Properties predicted by machine learning for real and hypothetical materials (not first-principles results):

With ML-HSE06 with spin–orbit coupling, we obtain for InₓAl₁₋ₓAs (x = 0.5)/InAs₁₋ₓSbₓ (x = 0.1875) grown on GaAs(001) (remark: this method failed a lab check) an electron barrier from the first layer into the second of -0.70 eV.

With ML-HSE06 with spin–orbit coupling, we obtain for ZnS₀.₂₅Se₀.₆₂₅Te₀.₁₂₅/AlₓGa₁₋ₓAs (x = 0.4375) grown on GaAs(001) (remark: this method failed a lab check) an electron barrier from the first layer into the second of 0.33 eV.

With ML-HSE06 with spin–orbit coupling, we obtain for AlAs₁₋ₓPₓ (x = 0.8125)/Al₀.₅Ga₀.₅As₀.₂₅P₀.₇₅ grown on InP(001) (remark: this method failed a lab check) an electron barrier from the first layer into the second of 0.15 eV.

With ML-HSE06 with spin–orbit coupling, we obtain for CdₓZn₁₋ₓO (x = 0.125)/InₓGa₁₋ₓN (x = 0.1875) grown on GaN(0001) (remark: this method failed a lab check) an electron barrier from the first layer into the second of 0.14 eV.

Calculations on GaAs₁₋ₓSbₓ (x = 0.0625)/AlAs₁₋ₓSbₓ (x = 0.25) grown on InP(001) with ML-HSE06 with spin–orbit coupling (remark: this method failed a lab check) yield an electron barrier from the first layer into the second of 0.51 eV.

With ML-HSE06 with spin–orbit coupling, we obtain for Si0.03125Ge0.96875/Si0.75Ge0.25 on CdS(001) (remark: this method failed a lab check) an electron barrier from the first layer into the second of -0.33 eV.

With ML-HSE06 with spin–orbit coupling, we obtain for HgₓMg₁₋ₓS (x = 0.375)/Al₀.₀₆₂₅Ga₀.₉₃₇₅As₀.₆₂₅Sb₀.₃₇₅ grown on In₀.₁₂₅Al₀.₈₇₅P(001) (remark: this method failed a lab check) an electron barrier from the first layer into the second of 0.54 eV.

Calculations on In₀.₅₆₂₅Al₀.₁₈₇₅Ga₀.₂₅P/Zn₀.₈₁₂₅Mg₀.₁₈₇₅S₀.₂₅Se₀.₇₅ grown on ZnSe(001) with ML-HSE06 with spin–orbit coupling (remark: this method failed a lab check) yield an electron barrier from the first layer into the second of -0.08 eV.

Calculations on GaAs0.125Sb0.875/In0.1875Al0.0625Ga0.75As0.5Sb0.5 on InP(110) with ML-HSE06 with spin–orbit coupling (remark: this method failed a lab check) yield an electron barrier from the first layer into the second of -0.24 eV.

Calculations on AlAs/Zn0.1875Mg0.8125Se on Cd0.5625Mg0.4375S(001) with ML-HSE06 with spin–orbit coupling (remark: this method failed a lab check) yield an electron barrier from the first layer into the second of 0.02 eV.

With ML-HSE06 with spin–orbit coupling, we obtain for GaAs₁₋ₓPₓ (x = 0.3125)/ZnSe grown on CdTe(110) (remark: this method failed a lab check) an electron barrier from the first layer into the second of 0.42 eV.

With ML-HSE06 with spin–orbit coupling, we obtain for GaSb/In₀.₁₂₅Al₀.₈₇₅As₀.₂₅Sb₀.₇₅ grown on In₀.₅₅Ga₀.₄₅As(001) (remark: this method failed a lab check) an electron barrier from the first layer into the second of -0.04 eV.